compound  space group  system  functional  result
PdNb4S8  P63/mmc  (10-10) surface  an ML model of the study of adsorption in HSE06+D4 (starting from r2SCAN's structures)  adsorption energy E_ads of HCOO calculated using HSE06 with the D4 dispersion correction -2.74 eV
RuAu  P4/nmm  (001) surface  ML-RPBE  RPBE-calculated oxygen adsorption energy ΔE_O* 2.61 eV
Sc3Ge2Zn2(1 1 0)  I4/mmm, #139  -  ML-RPBE  RPBE adsorption energy of OH -1.61 eV
Ta5MnRu6  Immm  (001) surface  ML-r2SCAN  DFT-r2SCAN adsorption energy of atomic hydrogen -0.95 eV
PdPt2Ge12Sc21(01-13)  P-3m1, #164  -  ML-RPBE  RPBE adsorption energy of CO -1.95 eV
BiAuTe(1 0 0)  C2/m, #12  -  ML-RPBE  RPBE-calculated hydrogen adsorption energy ΔE_H* 0.50 eV
TiC (titanium carbide)  Fm-3m, #225  (1 0 0)-oriented surface  an ML model of the study of adsorption in HSE06+D4 (starting from r2SCAN's structures)  oxygen adsorption energy E_ads at the HSE06-D4 level 0.28 eV
Ag3TeS3(1 0 0)  P2_1/m, #11  -  ML-RPBE  RPBE-calculated hydrogen adsorption energy ΔE_H* 0.07 eV
Hf15Si7Ni2Ge8(11-26)  R3m, #160  -  an ML model of the study of adsorption in HSE06 (starting from r2SCAN's structures)  hybrid-DFT (HSE06) adsorption energy for *H -1.00 eV
C  Fm-3m  (111) surface  ML-BEEF-vdW, on RPBE's structures  E_ads of CO (BEEF-vdW) -1.74 eV
P2O5 (diphosphorus pentoxide)  C2/c, #15  (1 1 1)-oriented surface  ML-BEEF-vdW, on RPBE's structures  C adsorption energy (BEEF-vdW) 4.44 eV
TiRh2Ga2(0001)  P-3m1, #164  -  ML-RPBE  RPBE-calculated nitrogen adsorption energy ΔE_N* 0.71 eV